{"compound": "cubic CdF₂(110)/cubic GaP(110) junction, coincidence cell 2", "method": "ML-r2SCAN+rVV10 with HSE06 band edges", "valence offset (film less substrate) [eV]": -4.43}
{"compound": "C2/c BiVO4(010) on P-3m1 MgO2H2(0001)", "method": "ML-r2SCAN+rVV10 with HSE06 band edges", "valence offset (film less substrate) [eV]": -1.12}
{"compound": "Pmn21 Ag3PS4(010) on P6322 CaTa4O11(11-20)", "method": "ML-r2SCAN+rVV10 with HSE06 band edges", "valence offset (film less substrate) [eV]": 2.03}
{"compound": "Pm-3m LaAlO3(110) on R-3m RbTbSe2(10-11)", "method": "ML-r2SCAN+rVV10 with HSE06 band edges", "remark": "4f levels left out", "valence offset (film less substrate) [eV]": -1.97}